Surrogate-model predictions for known or invented materials.

ML-r²SCAN+rVV10 run on bilayer CaBr2 (remark: this method failed a lab check) finished: work of separation = 0.173 J/m²
ML-r²SCAN+rVV10 run on stack of two LuCl3 monolayers (remark: this method failed a lab check) finished: work of separation = 0.169 J/m²
ML-r²SCAN+rVV10 run on bilayer P2S3 (space group 2) (remark: this method failed a lab check) finished: work of separation = 0.231 J/m²
ML-r²SCAN+rVV10 run on stack of two NbTcTe4 monolayers (remark: this method failed a lab check) finished: work of separation = 0.348 J/m²
ML-r²SCAN+rVV10 run on bilayer AuI (remark: this method failed a lab check) finished: work of separation = 0.262 J/m²
ML-r²SCAN+rVV10 run on stack of two FeC2N2Te2 monolayers (remark: this method failed a lab check) finished: work of separation = 0.250 J/m²
ML-r²SCAN+rVV10 run on stack of two WCo2Te4 monolayers (remark: this method failed a lab check) finished: work of separation = 0.355 J/m²
ML-r²SCAN+rVV10 run on stack of two BiHCl monolayers (remark: this method failed a lab check) finished: work of separation = 0.276 J/m²